1. Pm-3m ErMg(100)/F-43m YNiBi(110) interface: ML-r²SCAN+rVV10 (remark: this method failed a lab check) work of separation 2.06 J/m²
2. I4/mmm TiAl3(001)/C2/m As2Te3(201) interface: ML-r²SCAN+rVV10 (remark: this method failed a lab check) work of separation 2.09 J/m²
3. P-3m1 NiTe2(0001)/F-43m ZnS(110) interface: ML-r²SCAN+rVV10 (remark: this method failed a lab check) work of separation 0.30 J/m²
4. I4/mmm Mn2Au(001)/Fd-3m La2Hf2O7(110) interface: ML-r²SCAN+rVV10 (remark: this method failed a lab check) work of separation 0.90 J/m²
5. Pm-3m PdCu3(110)/Pmn21 Cu2CdGeS4(010) interface: ML-r²SCAN+rVV10 (remark: this method failed a lab check) work of separation 1.57 J/m²
6. P63/mmc Ti(10-11)/C2/m CuAl(11-2) interface: ML-r²SCAN+rVV10 (remark: this method failed a lab check) work of separation 3.76 J/m²
7. P-62m Pt2Ge(10-10) on Fm-3m Au(100): ML-r²SCAN+rVV10 (remark: this method failed a lab check) work of separation 2.63 J/m²
8. P63/mmc PdTe(10-10)/F-43m BeS(100) interface, lattice match 2: ML-r²SCAN+rVV10 (remark: this method failed a lab check) work of separation 0.51 J/m²
9. Fd-3m MgCu2(111)/P63/mmc WB2(0001) interface: ML-r²SCAN+rVV10 (remark: this method failed a lab check) work of separation 4.21 J/m²
10. P4/mmm FePt(101) on Pnma SrY2O4(100): ML-r²SCAN+rVV10 (remark: this method failed a lab check) work of separation 1.13 J/m²
11. Fm-3m SrF2(110)/Fm-3m TbAs(100) interface: ML-r²SCAN+rVV10 (remark: this method failed a lab check) work of separation 0.73 J/m²
12. C2/m CuAl(11-2)/R-3c Ga2O3(01-12) interface: ML-r²SCAN+rVV10 (remark: this method failed a lab check) work of separation 1.99 J/m²
13. R-3m CuGaO2(01-12)/Fd-3m Si(110) interface, lattice match 3: ML-r²SCAN+rVV10 (remark: this method failed a lab check) work of separation 1.47 J/m²
14. P6/mmm ZrB2(10-11) on F-43m CdSe(100): ML-r²SCAN+rVV10 (remark: this method failed a lab check) work of separation 1.61 J/m²
15. Fd-3m YPt2(111)/I4/mmm Th2N2Te(102) interface: ML-r²SCAN+rVV10 (remark: this method failed a lab check) work of separation 1.78 J/m²
16. I-42m NiSi3P4(102)/Ia-3 La2O3(110) interface: ML-r²SCAN+rVV10 (remark: this method failed a lab check) work of separation 1.81 J/m²
17. P63/mmc InSe(0001)/Pbcn CaB2O4(101) interface: ML-r²SCAN+rVV10 (remark: this method failed a lab check) work of separation 0.26 J/m²
18. R-3m Sb(0001) on P63/mmc NbSe2(0001): ML-r²SCAN+rVV10 (remark: this method failed a lab check) work of separation 0.44 J/m²
19. R-3m LiPb(11-20)/I41md NbAs(001) interface: ML-r²SCAN+rVV10 (remark: this method failed a lab check) work of separation 2.47 J/m²
20. P63/mmc PtSb(10-10)/I4/mmm Ba4As2O(001) interface: ML-r²SCAN+rVV10 (remark: this method failed a lab check) work of separation 0.89 J/m²
21. Pmmn Cu3Al(001) on P63/mmc Co(0001): ML-r²SCAN+rVV10 (remark: this method failed a lab check) work of separation 3.71 J/m²
22. R-3m MoB2(10-11)/P4/mcc TaTe4(100) interface: ML-r²SCAN+rVV10 (remark: this method failed a lab check) work of separation 1.46 J/m²
23. P63/mmc WSe2(0001)/Pa-3 ZnSe2(110) interface: ML-r²SCAN+rVV10 (remark: this method failed a lab check) work of separation 0.28 J/m²
24. P-31m Ta2N(11-2-1)/P4/nmm ThOTe(001) interface: ML-r²SCAN+rVV10 (remark: this method failed a lab check) work of separation 1.36 J/m²
25. I-42d MgGeAs2(110)/Fm-3m BaO(100) interface: ML-r²SCAN+rVV10 (remark: this method failed a lab check) work of separation 0.68 J/m²
26. Pnma LaFeO3(100)/P42/nmc ZrO2(100) interface: ML-r²SCAN+rVV10 (remark: this method failed a lab check) work of separation 1.93 J/m²
27. I41/amd NbBO4(110)/Fd-3m HfMo2(100) interface, lattice match 2: ML-r²SCAN+rVV10 (remark: this method failed a lab check) work of separation 3.00 J/m²
28. I41/amd Sn(110)/Fm-3m CdO(100) interface: ML-r²SCAN+rVV10 (remark: this method failed a lab check) work of separation 0.95 J/m²
29. Fm-3m Cu(100)/F-43m GaAs(110) interface: ML-r²SCAN+rVV10 (remark: this method failed a lab check) work of separation 1.70 J/m²
30. Im-3m Ir3Ge7(100)/Fm-3m LiCl(100) interface: ML-r²SCAN+rVV10 (remark: this method failed a lab check) work of separation 0.35 J/m²
31. Pm-3m HfIr3(100)/Cmc21 Bi2GeO5(100) interface: ML-r²SCAN+rVV10 (remark: this method failed a lab check) work of separation 3.24 J/m²
32. P63/mmc Sr(0001) on P63mc ZnO(0001)A: ML-r²SCAN+rVV10 (remark: this method failed a lab check) work of separation 2.46 J/m²